Estimated by a model fitted to DFT

formula; method; remark; interface separation energy [J m⁻²]
Fm-3m Pd(110)/P6/mmm YSi₂(11-20) interface; ML-estimated r²SCAN+rVV10; -; 3.86
Cmcm BaCu₄S₃(010)/I-42m Cu₂HgGeS₄(110) interface; ML-estimated r²SCAN+rVV10; -; 0.69
Fm-3m TiN(100) on P63/mmc Co(10-10); ML-estimated r²SCAN+rVV10; -; 2.62
Pbcn Mo₂C(010)/Fm-3m Co(111) interface; ML-estimated r²SCAN+rVV10; -; 4.44
Pm-3m ZrIr3(100) on Fm-3m MgO(100); ML-estimated r²SCAN+rVV10; this method failed a lab check: work of separation; 1.1
Pm-3m PrB₆(111)/P6/mmm SrPd₅(11-21) interface; ML-estimated r²SCAN+rVV10; -; 2.51
Fm-3m Th(100) on Cmcm CsCuO(100); ML-estimated r²SCAN+rVV10; this method failed a lab check: work of separation; 1.15
Pm-3m Sc₃InN(100)/I-43d Cu₁₅Si₄(100) interface; ML-estimated r²SCAN+rVV10; -; 2.82
I4/mcm CuAl2(211) on Fm-3m PbS(100); ML-estimated r²SCAN+rVV10; this method failed a lab check: work of separation; 1.01
C2/c Ta₂O₅(100)/Pbcn BiVO₄(010) interface; ML-estimated r²SCAN+rVV10; -; 1.47
Pm-3m TbZn(100)/P4/mmm CuAu(101) interface; ML-estimated r²SCAN+rVV10; -; 3.04
Fddd InOF(101)/F-43m GaSb(110) interface; ML-estimated r²SCAN+rVV10; -; 0.72
C2/m CuAl(001)/I4/mmm In(101) interface; ML-estimated r²SCAN+rVV10; -; 2.06
Im-3m Nb(111)/P2₁/c BaO₂H₂(001) interface; ML-estimated r²SCAN+rVV10; this method failed a lab check: work of separation; 1.58
Pm-3m TiRu(110)/P4₂/m PdS(110) interface; ML-estimated r²SCAN+rVV10; this method failed a lab check: work of separation; 2.85
Pm-3m TiTc(100) on Pnma ThSe2(100); ML-estimated r²SCAN+rVV10; this method failed a lab check: work of separation; 2.35